crystal; symmetry; theory; result
tetragonal Ge4Ir3PdSr2; P-4m2; ML-r2SCAN; second-order elastic constant C13 114 GPa
tetragonal InIr5Sc4; P4/mmm; ML-r2SCAN; average elastic wave velocity vm 2.81 km s⁻¹